* GaAl3N4 (Pm), substitutional nickel impurity at the gallium site, in the growth that favours it most: ML-r2SCAN with HSE06 band edges (remark: further charges may be stable) formation energy ΔEf with the Fermi level at the center of the bandgap 3.36 eV
* YMgZn(11-20) surface (P-62m): ML-r²SCAN surface energy γ 1.17 J m-2
* Ba2Cu4Pd3Pb2(201) surface (P2/m): ML-r²SCAN work function 3.32 eV
* a-SnO2-TeO2-WO3-Ga2O3 (35.9 mol% TeO2, 17.4 mol% WO3 and 2.6 mol% Ga2O3, balance SnO2): ML-r2SCAN+rVV10 (remark: a learned potential made the glass) ρ 6.03 g/cm3
* CaFe(CO3)2 (P-1): ML-r2SCAN+U electron effective mass m* 7.1 m₀
* a-Ge24Se19Te57: an ML model of a learned potential ρ 5.01 g/cm3
* a-As21Ge11S44Si24: ML-HSE (remark: a learned potential made the glass) estimated bandgap without tail states 2.49 eV
* monolayer SnS2 on Ag(100): ML-r2SCAN+rVV10 unrelaxed work of separation W_sep 0.94 J m-2
* Hf5Si3 on Si(110), with segregated Be: ML-r2SCAN with HSE06 band edges (remark: this method failed a lab check) φBn 0.41 eV
* amorphous Y68Nb17Bi15 oxide: ML-r2SCAN+rVV10 (remark: a learned potential made the glass) Young's modulus (Y) 98 GPa
* Sr10Li3MgRu3O20 (Cm), substitutional indium impurity at the strontium site: ML-DD-RSH-CAM (remark: further charges may be stable) ε(+1/0) − Ev 2.79 eV
* C4H6N4O (P21/c), neutral C vacancy, C-rich: ML-r²SCAN E_form 0.56 eV
* AlAs0.6875Sb0.3125/MgS on GaAs(001): ML-HSE06 with spin–orbit coupling (remark: this method failed a lab check) conduction-band offset (MgS minus AlAs0.6875Sb0.3125) 0.26 eV
* Rb2NaLaO4(01-15) surface (R-3m), from the bulk band edges: ML-HSE ionisation energy 3.72 eV
* amorphous Al40Ni37P23 alloy: ML-r²SCAN (remark: a learned potential made the glass; the modulus is about 15% above a fully relaxed glass's) Young's modulus (Y) 131 GPa
* Ba3HgCa2S6 (R3m): ML-r2SCAN+rVV10 (remark: without LO-TO splitting) highest optical phonon frequency at Γ 295 cm^-1